Surrogate-model predictions

Crystal, Method, Remark, Work of separation [J/m²]
MnAs(10-11) grown on Zr3AlN(001), ML-predicted r2SCAN+rVV10, -, 2.8
Ta2C(10-10) grown on TeO2(100), ML-predicted r2SCAN+rVV10, this method failed a lab check: work of separation, 4.4
La(111) on MoSi2(001) (molybdenum disilicide structure), ML-predicted r2SCAN+rVV10, "this method has passed no lab check, and failed one on pairs that react", 3.3
MoC(10-10) grown on NiAl(110), ML-predicted r2SCAN+rVV10, -, 4
Pnma BiCuS2(001) on Fm-3m NaCl(110), ML-predicted r2SCAN+rVV10, -, 0.3
SnWO4(010) grown on hexagonal GaN(11-20), ML-predicted r2SCAN+rVV10, -, 0.9
Ti3AlN(100) grown on ZrTe3(001), ML-predicted r2SCAN+rVV10, -, 1.5
Fe(110) grown on Sb2Se3(100), ML-predicted r2SCAN+rVV10, this method failed a lab check: work of separation, 2
RbCl(100) grown on cubic ZnS(100), ML-predicted r2SCAN+rVV10, -, 0.4
YPd3(110) grown on tetragonal BaTiO3(210), ML-predicted r2SCAN+rVV10, this method failed a lab check: work of separation, 1.8
Ru4Si3(010) grown on FeNi3(111), ML-predicted r2SCAN+rVV10, -, 4.3
TmIn3(110) grown on IrO2(110), ML-predicted r2SCAN+rVV10, -, 3.6
LaZn5(0001) grown on TmOI(001), ML-predicted r2SCAN+rVV10, this method failed a lab check: work of separation, 0.6
Zr5Al3C(0001) grown on CoPt(001), ML-predicted r2SCAN+rVV10, -, 4.6
V3Sb(111) grown on Cs2O(0001), ML-predicted r2SCAN+rVV10, this method failed a lab check: work of separation, 0.4
Pnma PtSi(100) on P63/mmc SrCuAs(10-10), ML-predicted r2SCAN+rVV10, this method failed a lab check: work of separation, 1.7
LiTl(110) grown on ZnTe(100), ML-predicted r2SCAN+rVV10, this method failed a lab check: work of separation, 0.8
CsICl2(10-11) grown on cubic ZrO2(110), ML-predicted r2SCAN+rVV10, -, 0.9
In(101) grown on fcc Co(100), ML-predicted r2SCAN+rVV10, -, 2.6
P213 PtAl(110) on P4mm PbTiO3(100), ML-predicted r2SCAN+rVV10, this method failed a lab check: work of separation, 1.9
WB(001) grown on DyH2(111), ML-predicted r2SCAN+rVV10, -, 2.8
Cs2HgO2(110) grown on HfS2(0001), ML-predicted r2SCAN+rVV10, -, 0.3
film of TiAl(101) on NbB(010), ML-predicted r2SCAN+rVV10, "this method has passed no lab check, and failed one on pairs that react", 4
YB6(110) grown on ErMg(100), ML-predicted r2SCAN+rVV10, -, 3.5